At the ML-r²SCAN level, LuIn₃ (Pm3̄m) shows an unscreened plasma frequency of 6.80 eV.
According to ML-r²SCAN, Ag₃Fe₂Zn₃ (P6̄2m) has an unscreened plasma frequency of 4.74 eV.
At the ML-r2SCAN+rVV10 level, La₅Y₅Sn₃Sb₃ (C222₁) shows an unscreened plasma frequency of 1.78 eV.
According to ML-r²SCAN, Mn3V2Pt2As4 (I-4m2) has an unscreened plasma frequency of 2.08 eV.
At the ML-r²SCAN level, Ba₄Ca₂Pd₃W₁₂Au₃ (Amm2) shows an unscreened plasma frequency of 2.53 eV.
According to ML-r²SCAN, MgNb₂In₃Si₂SnPd₆ (P6̄m2) has an unscreened plasma frequency of 3.41 eV.
According to ML-r²SCAN, La₃YFe₉Ni₃ (P4mm) has an unscreened plasma frequency of 2.66 eV.
At the ML-r²SCAN level, MgAgAl₄ (C2/m) shows an unscreened plasma frequency of 8.31 eV.